Surrogate-model predictions

Task: estimate the ML-r2SCAN result for vacancy-mediated carbon diffusion on the tungsten sublattice in bcc W.
Answer: migration barrier 1.9 eV

Task: estimate the ML-predicted HSE06 result for Na on Zr's site next to Nb on Zr's site in monoclinic ZrO2 (P21/c).
Answer: pairing energy (energy cost of separating the pair) for Fermi level at the host's own trapped hole's level 0.01 eV

Q: What does ML-r2SCAN give for interstitial platinum (Ptᵢ) diffusion in bulk 2H-Se₂W (q=+1)?
A: The migration barrier is 1.06 eV.

Q: What does ML-estimated HSE06 give for boron on the germanium site paired with hafnium on the germanium site in alpha-quartz GeO₂?
A: The pairing energy (energy cost of separating the pair) for (B_Ge–Hf_Ge)¹⁻ formed from B_Ge¹⁻ + Hf_Ge⁰ is 0.28 eV.

Q: What does ML-predicted HSE06 give for beryllium on the hafnium site paired with lanthanum on the hafnium site in hafnon (HfO₄Si)?
A: The pairing energy (energy cost of separating the pair) for (Be_Hf–La_Hf)⁰ formed from Be_Hf¹⁺ + La_Hf¹⁻ is 1.43 eV.

Task: estimate the estimated HSE06 result for a palladium substitutional paired with a carbon interstitial in c-Si (remark: shallow levels aren't counted).
Answer: transition level ε(0/1+) measured from the VBM 0.18 eV

Task: estimate the ML-r2SCAN result for interstitial arsenic (Asᵢ) diffusion in anatase O₂Ti (q=-1).
Answer: migration barrier 1.2 eV

Task: estimate the ML-estimated HSE06 result for niobium on the zirconium site paired with phosphorus on the silicon site in zircon-type O₄SiZr (remark: shallow levels aren't counted).
Answer: transition level ε(0/1+) measured from the VBM 5.17 eV

Q: What does ML-estimated r2SCAN give for vacancy-mediated sodium diffusion on the nickel sublattice in orthorhombic NiSi?
A: The migration barrier is 2.65 eV.

Task: estimate the ML-predicted HSE06 result for hafnium on the zinc site paired with a chlorine interstitial in B4 OZn (remark: shallow levels aren't counted).
Answer: transition level ε(2+/3+) measured from the VBM 2.35 eV

Q: What does ML-estimated HSE06 give for fluorine on the nitrogen site paired with scandium on the boron site in hexagonal BN?
A: The pairing energy (energy cost of separating the pair) for neutral defects is 2.47 eV.

Task: estimate the estimated HSE06 result for vacancy-mediated niobium diffusion on the silicon sublattice in 4H-CSi (q=-2).
Answer: migration barrier 3.62 eV

Q: What does ML-estimated HSE06 give for a titanium substitutional paired with an iron interstitial in diamond (C)?
A: The pairing energy (energy cost of separating the pair) for (Ti_C–Feᵢ)¹⁻ formed from Ti_C⁰ + Feᵢ¹⁻ is 2 eV.

Q: What does ML-predicted HSE06 give for barium on the silicon site paired with phosphorus on the silicon site in alpha-quartz O₂Si (P3₂21, No. 154)?
A: The pairing energy (energy cost of separating the pair) for (Ba_Si–P_Si)²⁺ formed from Ba_Si¹⁺ + P_Si¹⁺ is 0.57 eV.

Task: estimate the estimated HSE06 result for boron on the hafnium site paired with a nitrogen interstitial in baddeleyite-type HfO₂.
Answer: pairing energy (energy cost of separating the pair) for neutral defects 3.67 eV

Task: estimate the ML-r2SCAN result for interstitial bromine (Brᵢ) diffusion in zinc-blende TeZn (q=-1).
Answer: migration barrier 1.09 eV

Q: What does ML-predicted HSE06 give for a phosphorus substitutional paired with a beryllium interstitial in diamond-cubic Ge?
A: The pairing energy (energy cost of separating the pair) for neutral defects is 0.46 eV.

Task: estimate the ML-HSE06 result for Hf on Ga's site next to Re on Ga's site in InGaZnO4 (P2/m) (an ordered alloy).
Answer: pairing energy (energy cost of separating the pair) for Fermi energy at the conduction band edge 0.26 eV

Q: What does ML-predicted HSE06 give for niobium on the boron site paired with phosphorus on the arsenic site in cubic AsB (F-43m, No. 216)?
A: The pairing energy (energy cost of separating the pair) for (Nb_B–P_As)⁰ formed from Nb_B⁰ + P_As⁰ is 0.44 eV.

Q: What does estimated HSE06 give for Nb on Si's site next to O on N's site in Si2N2O (Cmc21)?
A: The pairing energy (energy cost of separating the pair) for Fermi energy at the conduction band edge is -0.06 eV.

Q: What does ML-r2SCAN give for vacancy-mediated carbon diffusion on the oxygen sublattice in β-Ga₂O₃ (q=-2)?
A: The migration barrier is 3.59 eV.

Task: estimate the ML-HSE06 result for chlorine on the selenium site paired with rhenium on the zinc site in zinc-blende SeZn (F-43m, No. 216).
Answer: pairing energy (energy cost of separating the pair) for Fermi energy at the valence band edge -0.66 eV

Task: estimate the estimated HSE06 result for interstitial tantalum (Taᵢ) diffusion in θ-Al₂O₃ (q=+5).
Answer: migration barrier 2.42 eV

Task: estimate the ML-estimated HSE06 result for bromine on the phosphorus site paired with manganese on the gallium site in zinc-blende GaP (F-43m, No. 216).
Answer: pairing energy (energy cost of separating the pair) for (Br_P–Mn_Ga)⁰ formed from Br_P¹⁺ + Mn_Ga¹⁻ 1.46 eV